Values estimated by a neural network

ML-r²SCAN with HSE06's shift predicts that amorphous Si8Te49S43 (remark: a learned potential made the glass; this method failed a lab check) has an estimated Tauc gap of 0.73 eV.

ML-r²SCAN with HSE06's shift gives amorphous Ta$_{2}$O$_{5}$/Al$_{2}$O$_{3}$-doped HfO$_{2}$ (8.9 mol% Ta$_{2}$O$_{5}$ and 2.2 mol% Al$_{2}$O$_{3}$) (remark: a learned potential made the glass; this method failed a lab check) an estimated Tauc gap of 5.04 eV.

ML-r²SCAN with HSE06's shift predicts that amorphous Se$_{80}$As$_{12}$Sb$_{8}$ (remark: a learned potential made the glass; this method failed a lab check) has an estimated Tauc gap of 1.37 eV.

ML-r²SCAN with HSE06's shift predicts that amorphous Ta$_{2}$O$_{5}$-HfO$_{2}$ (43.9 mol% Ta$_{2}$O$_{5}$, balance HfO$_{2}$) (remark: a learned potential made the glass; this method failed a lab check) has an estimated Tauc gap of 4.77 eV.